These calculated values have been blurred a little, so none is exact

crystal & space group & system & method & remark & result \\
\hline
SiC & P63mc & interstitial Cu atoms in the +1 charge state, 4H & approximate HSE06 & - & migration barrier (in all three dimensions) 1.79 eV \\
wurtzite GaN & P63mc & Sc_Ga-F_i pair & approximate HSE06 & Sc_Ga–F_i can rearrange into a lower defect; F_i can rearrange into a lower defect & complex binding energy with E_F at mid-gap 0.54 eV \\
monoclinic HfO2 & - & Al on Hf's site next to interstitial Li & approximate HSE06 & - & binding energy (positive if they attract) (Al_Hf(0) + Li_i(+1) → Al_Hf–Li_i(+1)) 0.98 eV \\
α-Al2O3 & - & Ge on Al's site next to interstitial O & approximate HSE06 & - & complex binding energy, Ge_Al(+1) + O_i(+1) → Ge_Al–O_i(+2) -0.48 eV \\
HfZrO4 & Pc & substitutional fluorine on the oxygen sublattice next to nitrogen on the oxygen site, an ordered alloy & approximate HSE06 & - & location of ε(0/-1) above the valence band edge 5.03 eV \\